Mg1 O3 Zr1 in Pa-3, #205 | ML-r2SCAN | me*: 1.88 m0
Fm-3m NaF(100) on P-3m1 CaMg2Sb2(10-11), fit 2 | ML-r2SCAN+rVV10 with HSE06 band edges | valence band discontinuity ΔEv (positive if higher in NaF): -6.30 eV
orthorhombic RbO(011)/monoclinic NiPS3(001) | ML-r2SCAN+rVV10 (remark: this method failed a lab check) | work of separation: 0.39 J/m2
Cmcm ZrGe2(010) on P-43m Cu3VSe4(100) | ML-r2SCAN+rVV10 (remark: this method failed a lab check) | work of separation: 1.52 J/m2
Mg9 N2 Sn3 (10-10) surface in P-3m1, #164 | ML-r2SCAN | electron work function: 3.93 eV
O5 Sb2 Ti1 (100) surface in C2/c, #15 | ML-r2SCAN+rVV10 | ionization potential: 5.98 eV
amorphous Cu33La31Al26Hf10 oxide | ML-r2SCAN+rVV10 (remark: a learned potential made the glass) | mass density (ρ): 5.84 g/cc
Hf4 Pt5 S20 Sn1 in P2/m, #10, V_S center, under the most favorable growth conditions for the defect | ML-r2SCAN+rVV10 with HSE06 band edges (remark: further charges may be stable) | ΔHf (EF = E_VBM + Eg/2): 1.62 eV